All results below come from a machine-learned surrogate that estimates what the named method would give; none is a calculation or measurement. Some random noise has been added.

For a single Zn interstitial at the interface that Si(111) forms with PtGe (MnP type) (remark: an idealized interface), the segregation energy (dopant energy at the best interface site minus that inside the semiconductor) at the estimated r2SCAN level of theory is -1.58 eV.
The estimated r2SCAN+rVV10 work of separation for WO3(010) (monoclinic tungsten trioxide structure) coated with Rh(111), with Mg at an areal density of 8.1 nm^-2 at the boundary (remark: this method failed a lab check: a work of adhesion's change between two substrates) is about 2.2 J/m2.
In the estimated r2SCAN description of Fe(110) bonded to CaO(001) (rock salt structure) with F at 6.1 atoms per nm² in between (remark: not checked against measurements), the relaxed separation energy per unit area is 0.7 J/m2.
The estimated HSE06 result for the interstitial binding energy (relative to the existing neutral cluster and a distant neutral interstitial, positive if bound) of Si (Fd-3m) containing an interstitial Zn atom attached to the vacancy-centred N3V cluster is about 3.05 eV.
For the Ru(0001)/spinel-type MgGa2O4(001) stack with F impurities at 1.3e15 cm⁻² between the layers (remark: not checked against measurements), the work of separation (relaxed separated slabs minus the joined interface, per unit area, with the impurity on its preferred side) at the estimated r2SCAN level of theory is 0.25 J/m2.
For the binding energy (drop in energy from two distant neutral defects to one neutral pair) for the Sb_W substitutional defect with an added Al atom on top of the layer as its nearest neighbour in monolayer WSe2, the estimated HSE06 value is 2.7 eV.
For the interface between Pt3Sn(111) and wolframite-type InTaO4(010) containing 4.0e14 C atoms per square centimetre (remark: this method failed a lab check: a work of adhesion's change between two substrates), the interfacial work of separation (both surfaces relaxed, impurity retained by the one that binds it more strongly) expected from estimated r2SCAN+rVV10 is 1.3 J/m2.
In the case of a single F interstitial with an extra Al atom between lattice sites as its nearest neighbour in Y2O3, the complex binding energy (sum of the two neutral formation energies minus that of the neutral pair) from estimated HSE06 is about 5.2 eV.
Q: What is the estimated r2SCAN+rVV10 work of separation (relaxed separated slabs minus the joined interface, per unit area, with the impurity on its preferred side) for α-MoB-type WB(112) covered first with 11.7 atoms of C per square nanometre and then with Au(001) (remark: this method has passed no lab check, and failed one on pairs that react)? A: about 1.46 J/m2.
